# Values estimated by a neural network for possibly hypothetical materials (not simulated directly)

ML-r2SCAN, quasi-harmonic to first order gives orthorhombic Cr3Co10Ru2 (space group Cmme, orthorhombic) a mean linear thermal expansion coefficient at 300 K from r2SCAN of 10.8 ×10⁻⁶ K⁻¹.

ML-r2SCAN, quasi-harmonic to first order predicts that tetragonal Tb2Pd2In (space group P4/mbm, tetragonal) has a mean linear thermal expansion coefficient at 300 K from r2SCAN of 12.9 ×10⁻⁶ K⁻¹.

ML-r2SCAN, quasi-harmonic to first order predicts that orthorhombic Sc6SiS4 (space group Cmcm, orthorhombic) has a mean linear thermal expansion coefficient at 300 K from r2SCAN of 11.7 ×10⁻⁶ K⁻¹.

ML-r2SCAN, quasi-harmonic to first order gives orthorhombic GdBiAl2 (space group Cmcm, orthorhombic) a mean linear thermal expansion coefficient at 300 K from r2SCAN of 14.0 ×10⁻⁶ K⁻¹.

ML-r2SCAN, quasi-harmonic to first order gives trigonal Ti4Si2CSe (space group P-3m1, trigonal) a mean linear thermal expansion coefficient at 300 K from r2SCAN of 8.6 ×10⁻⁶ K⁻¹.

ML-r²SCAN predicts that monoclinic Cu2Pa2O7 (space group C2/c, monoclinic) has a direction-averaged coefficient of linear thermal expansion (CLTE) at 300 K of 5.5 ×10⁻⁶ K⁻¹.

ML-r2SCAN, quasi-harmonic to first order gives tetragonal Ca4PdO5 (space group P4_2/m, tetragonal) a mean linear thermal expansion coefficient at 300 K from r2SCAN of 12.0 ×10⁻⁶ K⁻¹.

ML-r²SCAN predicts that cubic VIr (space group Pm-3m, cubic) has a direction-averaged coefficient of linear thermal expansion (CLTE) at 300 K of 7.7 ×10⁻⁶ K⁻¹.

ML-r²SCAN predicts that tetragonal AlV2CdSi3C4 (space group P4mm, tetragonal) has a direction-averaged coefficient of linear thermal expansion (CLTE) at 300 K of 7.8 ×10⁻⁶ K⁻¹.

ML-r²SCAN predicts that orthorhombic Ba2Ga3Ge (space group Pmm2, orthorhombic) has a direction-averaged coefficient of linear thermal expansion (CLTE) at 300 K of 14.6 ×10⁻⁶ K⁻¹.

ML-r2SCAN, quasi-harmonic to first order predicts that monoclinic ZrIrSbO6 (space group C2/c, monoclinic) has a mean linear thermal expansion coefficient at 300 K from r2SCAN of 3.8 ×10⁻⁶ K⁻¹.

ML-r2SCAN, quasi-harmonic to first order predicts that cubic Cu2Au6Fe3Ge2 (space group I-43m, cubic) has a mean linear thermal expansion coefficient at 300 K from r2SCAN of 17.8 ×10⁻⁶ K⁻¹.

ML-r2SCAN+rVV10 predicts that orthorhombic K2ZrSe3 (space group Cmc2_1, orthorhombic) has a direction-averaged coefficient of linear thermal expansion (CLTE) at 300 K of 19.1 ×10⁻⁶ K⁻¹.

ML-r2SCAN, quasi-harmonic to first order predicts that monoclinic Re2SbO6 (space group C2/c, monoclinic) has a mean linear thermal expansion coefficient at 300 K from r2SCAN of 4.8 ×10⁻⁶ K⁻¹.

ML-r²SCAN predicts that orthorhombic ZnAl2O4 (space group Pnma, orthorhombic) has a direction-averaged coefficient of linear thermal expansion (CLTE) at 300 K of 7.0 ×10⁻⁶ K⁻¹.

ML-r2SCAN+rVV10, quasi-harmonic to first order gives rhombohedral Mg2ScCr3S8 (space group R-3m, rhombohedral) a mean linear thermal expansion coefficient at 300 K from r2SCAN of 6.2 ×10⁻⁶ K⁻¹.

ML-r2SCAN, quasi-harmonic to first order gives rhombohedral GdNi3Rh9 (space group R32, rhombohedral) a mean linear thermal expansion coefficient at 300 K from r2SCAN of 9.2 ×10⁻⁶ K⁻¹.

ML-r2SCAN, quasi-harmonic to first order gives rhombohedral Er(OH)Se (space group R-3m, rhombohedral) a mean linear thermal expansion coefficient at 300 K from r2SCAN of 12.5 ×10⁻⁶ K⁻¹.

ML-r2SCAN+rVV10, quasi-harmonic to first order gives orthorhombic Ba2CaSb2 (space group Pnma, orthorhombic) a mean linear thermal expansion coefficient at 300 K from r2SCAN of 14.4 ×10⁻⁶ K⁻¹.

ML-r²SCAN predicts that Fe15Ge7Rh (space group Pnma) has a direction-averaged coefficient of linear thermal expansion (CLTE) at 300 K of 13.9 ×10⁻⁶ K⁻¹.

ML-r2SCAN, quasi-harmonic to first order predicts that MnNi4Ge3 (space group R-3m) has a mean linear thermal expansion coefficient at 300 K from r2SCAN of 17.6 ×10⁻⁶ K⁻¹.

ML-r2SCAN, quasi-harmonic to first order gives trigonal IrTe (space group P-3m1, trigonal) a mean linear thermal expansion coefficient at 300 K from r2SCAN of 12.1 ×10⁻⁶ K⁻¹.

ML-r²SCAN predicts that AgBiTi2O6 (space group Pmc21) has a direction-averaged coefficient of linear thermal expansion (CLTE) at 300 K of 8.7 ×10⁻⁶ K⁻¹.

ML-r2SCAN, quasi-harmonic to first order gives triclinic La8Co3Pt (space group P1, triclinic) a mean linear thermal expansion coefficient at 300 K from r2SCAN of 9.3 ×10⁻⁶ K⁻¹.